Estimated by a model fitted to DFT

We ran ML-estimated r²SCAN+rVV10 on the IrSi(011) [Pnma]/CrB$_{4}$(100) [Pnnm] interface and found that its ideal work of separation is 4.45 J/m².

When the In(001) [I4/mmm]/SiSe$_{2}$(010) [Ibam] interface is calculated with ML-estimated r²SCAN+rVV10 (remark: this method failed a lab check: work of separation), the ideal work of separation is 0.25 J/m².

We ran ML-estimated r²SCAN+rVV10 on the PtF$_{4}$(010) [Fdd2]/HfO$_{2}$(101) [P4$_{2}$/nmc] interface and found that its ideal work of separation is 0.76 J/m².

We ran ML-estimated r²SCAN+rVV10 on the YRh$_{2}$(110) [Fd$\bar{3}$m]/HgCdTe$_{2}$(100) [P$\bar{4}$m2] [zincblende (110)] interface (remark: this method failed a lab check: work of separation) and found that its ideal work of separation is 2.05 J/m².

We ran ML-estimated r²SCAN+rVV10 on the LaZn(111) [Pm$\bar{3}$m]/NdGaO$_{3}$(110) [Pnma] interface (remark: this method failed a lab check: work of separation) and found that its ideal work of separation is 2.17 J/m².

When the Zn(10$\bar{1}$0) [P6$_{3}$/mmc]/SrCaGe(100) [Pnma] interface is calculated with ML-estimated r²SCAN+rVV10 (remark: this method failed a lab check: work of separation), the ideal work of separation is 1.19 J/m².

When P63/mmc NiAs(10-11) on P6/mmm VB2(10-11) is calculated with ML-estimated r²SCAN+rVV10, the ideal work of separation is 2.68 J/m².

When the K$_{2}$MgH$_{4}$(001) [I4/mmm]/Rb$_{2}$S(111) [Fm$\bar{3}$m] interface is calculated with ML-estimated r²SCAN+rVV10, the ideal work of separation is 0.19 J/m².

When the YSi(001) [Cmcm]/Hf$_{5}$Al$_{3}$N(10$\bar{1}$0) [P6$_{3}$/mcm] interface is calculated with ML-estimated r²SCAN+rVV10, the ideal work of separation is 2.17 J/m².

When I41md NbAs(101) on Pm-3m LaPb3(111) is calculated with ML-estimated r²SCAN+rVV10, the ideal work of separation is 1.83 J/m².

When the HfB$_{2}$(10$\bar{1}$1) [P6/mmm]/Si(110) [Fd$\bar{3}$m] interface is calculated with ML-estimated r²SCAN+rVV10 (remark: this method failed a lab check: work of separation), the ideal work of separation is 2.82 J/m².

When the TiAl$_{3}$(001) [I4/mmm]/TiSi$_{2}$(111) [Fddd] interface is calculated with ML-estimated r²SCAN+rVV10, the ideal work of separation is 3.02 J/m².

We ran ML-estimated r²SCAN+rVV10 on P4/mmm FePd(101) on P6322 BaAl2O4(0001) (remark: this method failed a lab check: work of separation) and found that its ideal work of separation is 1.74 J/m².

When the Bi$_{2}$MgO$_{6}$(100) [P4$_{2}$/mnm]/Ba$_{2}$ZrS$_{4}$(001) [I4/mmm] interface is calculated with ML-estimated r²SCAN+rVV10, the ideal work of separation is 1.73 J/m².

We ran ML-estimated r²SCAN+rVV10 on the MoSi$_{2}$(001) [I4/mmm]/PdS(001) [P4$_{2}$/m] interface (remark: this method failed a lab check: work of separation) and found that its ideal work of separation is 2.21 J/m².

When R-3m RbHoS2(0001) on Imma Ca3GeO(110) is calculated with ML-estimated r²SCAN+rVV10, the ideal work of separation is 0.37 J/m².

When the IrSi(011) [Pnma]/BaSiO$_{3}$(001) [P2$_{1}$2$_{1}$2$_{1}$] interface is calculated with ML-estimated r²SCAN+rVV10 (remark: this method failed a lab check: work of separation), the ideal work of separation is 1.45 J/m².

We ran ML-estimated r²SCAN+rVV10 on the CuS$_{2}$(100) [Pa$\bar{3}$]/LaPt$_{2}$(110) [Fd$\bar{3}$m] interface and found that its ideal work of separation is 2.15 J/m².

We ran ML-estimated r²SCAN+rVV10 on Fm-3m TiN(100) on R-3m KErS2(10-11) (remark: this method failed a lab check: work of separation) and found that its ideal work of separation is 0.51 J/m².

When P63/mmc CuS(0001) on R-3m AgScO2(0001) is calculated with ML-estimated r²SCAN+rVV10 (remark: this method failed a lab check: work of separation), the ideal work of separation is 1.32 J/m².

We ran ML-estimated r²SCAN+rVV10 on the Sn(100) [I4$_{1}$/amd]/KAs(010) [P2$_{1}$2$_{1}$2$_{1}$] interface (remark: this method failed a lab check: work of separation) and found that its ideal work of separation is 0.32 J/m².

When the TaRu(110) [P4/mmm]/PrHg(110) [Pm$\bar{3}$m] interface is calculated with ML-estimated r²SCAN+rVV10, the ideal work of separation is 2.78 J/m².

We ran ML-estimated r²SCAN+rVV10 on the YB$_{4}$(001) [P4/mbm]/Nb$_{3}$Se$_{4}$(10$\bar{1}$0) [P6$_{3}$/m] interface and found that its ideal work of separation is 2.07 J/m².

We ran ML-estimated r²SCAN+rVV10 on the TlSbTe$_{2}$(01$\bar{1}$2) [R$\bar{3}$m]/GaAs(111)A [F$\bar{4}$3m] interface and found that its ideal work of separation is 0.73 J/m².